A fitted model's guesses for known or invented materials (not first-principles results)

ML-r2SCAN+rVV10 with HSE06 band edges predicts that Bi₂GeTe₄ (0001) on MgBe₂N₂ (0001) has a VBM of Bi₂GeTe₄ relative to MgBe₂N₂ of 0.27 eV.
ML-r2SCAN+rVV10 with HSE06 band edges predicts that GeS (001) on BeS (111)B has a VBM of GeS relative to BeS of 0.87 eV.
ML-r2SCAN+rVV10 with HSE06 band edges gives Ba₂ZrO₄ (001) on ThNiSn (110), fit 2 a VBM of Ba₂ZrO₄ relative to ThNiSn of -3.58 eV.
ML-r2SCAN+rVV10 with HSE06 band edges gives ZnGa₂O₄ (100) on MgS (100) a VBM of ZnGa₂O₄ relative to MgS of -2.12 eV.